# ML estimates

ML-r2SCAN+rVV10 run on silver(111)/Li-terminated lithium aluminate (101) (remark: this method failed a lab check) finished: W_sep = 0.53 J m⁻²
ML-HSE06 + spin-orbit coupling run on Al0.25Ga0.75N/Mg0.0625Cd0.125Zn0.8125O on Al0.25Ga0.75N(0001) (remark: this method failed a lab check) finished: conduction band offset Ec(Mg0.0625Cd0.125Zn0.8125O) − Ec(Al0.25Ga0.75N) = -0.92 eV
ML-r2SCAN+rVV10 run on KGa4SnSb3 (#8) finished: ΔHf = -0.20 eV atom⁻¹
ML-r2SCAN meta-GGA run on InTi5S8 (C2/m), (131) surface finished: γ_surf = 0.43 J m⁻²
ML-r2SCAN+rVV10 run on IrAg3F3 (#19) finished: B0 = 84 GPa
ML-r2SCAN+rVV10 run on Sr7InCI12O (#3) finished: hole effective mass = 10.7 m_e
ML-r2SCAN meta-GGA run on TaZn3Ni2Rh17 (P21/c) finished: ΔHf = -0.18 eV atom⁻¹
ML-r2SCAN meta-GGA run on Hf5Ta3O(0001) surface (#193) finished: γ_surf = 2.12 J m⁻²